Machine-learning estimates, not calculations

monoclinic HfO2, Si-on-O substitution in the first coordination shell of one N atom in an interstitial position by estimated HSE06 → binding energy (positive if they attract) (between neutral defects) 3.45 eV